Surrogate-model predictions

At the ML-r2SCAN+rVV10 level, Pm-3m LuPd(110) on Pm-3m YB6(110) shows a work of separation of 2.92 J/m². According to ML-r2SCAN+rVV10, C2/m Nb2Se(001) on C2/c Ta2O5(111) (remark: this method failed a lab check: work of separation) has a work of separation of 0.66 J/m². According to ML-r2SCAN+rVV10, Au(001) on YAlO3(010) (orthorhombic perovskite structure) (remark: this method failed a lab check: a work of adhesion's change between two substrates) has a work of separation of 1.57 J/m². According to ML-r2SCAN+rVV10, a SrGa$_2$Te$_4$(110) [Cccm]/YPO$_4$(100) [I4$_1$/amd] junction has a work of separation of 0.6 J/m².